# Predictions of a model fitted to DFT for materials that may not exist (not first-principles results)

With ML-r2SCAN meta-GGA, we obtain for C₃CuHf₄ (R-3m) an ε_2^inter(1 eV) of 32.1.

Calculations on Ce2MgGa5Ag8 (P-3) with ML-r2SCAN meta-GGA yield a single-crystal elastic constant C12 of 61 GPa.